Neural-network predictions for real and hypothetical materials (not first-principles results):

TaNbCo₂Si₄ (Cmce) | ML-r²SCAN | interband ε2 (5 eV): 14.1
Al₄Mo₃Co₆ (R3̄m) | ML-r²SCAN | net magnetic moment: 0.002 μB per atom